Estimates from a network trained on simulations for possibly hypothetical materials:

At the ML-r2SCAN level, Cr$_3$WGa$_2$C$_2$ (#83) shows a formation energy of 0.0 eV/atom.